Machine-learning estimates, not calculations

## Rh(111) [Fm-3m] with a NiAl(110) [Pm-3m] overlayer
ML-r2SCAN+rVV10 results
work per unit area to separate the interface into two free surfaces: 4.8 J/m²

## Pm-3m SrMg(100) on Ibam Ba2ZnAs2(010)
ML-r2SCAN+rVV10 results
remark: this method failed a lab check: work of separation
work per unit area to separate the interface into two free surfaces: 0.8 J/m²

## Pm-3m FeNi3(110) on P-62m Pt2Ge(10-11)
ML-r2SCAN+rVV10 results
work per unit area to separate the interface into two free surfaces: 3.6 J/m²

## TiAl(101) on Ga2O3(11−20) (corundum structure)
ML-r2SCAN+rVV10 results
remark: this method failed a lab check: a work of adhesion's change between two substrates
reversible work per unit area to separate the interface into two free surfaces: 2.6 J/m²

## Pd(100) [Fm-3m] with a Ta(111) [Im-3m] overlayer
ML-r2SCAN+rVV10 results
work per unit area to separate the interface into two free surfaces: 5.3 J/m²

## Rh2P(111) [Fm-3m] with an Ir(100) [Fm-3m] overlayer
ML-r2SCAN+rVV10 results
work per unit area to separate the interface into two free surfaces: 3.9 J/m²

## CaS(100) [Fm-3m] with a ZrAl3(101) [I4/mmm] overlayer
ML-r2SCAN+rVV10 results
remark: this method failed a lab check: work of separation
work per unit area to separate the interface into two free surfaces: 0.8 J/m²

## Tm2O2S(01-11) [P-3m1] with a PtGe(011) [Pnma] overlayer
ML-r2SCAN+rVV10 results
remark: this method failed a lab check: work of separation
work per unit area to separate the interface into two free surfaces: 1.1 J/m²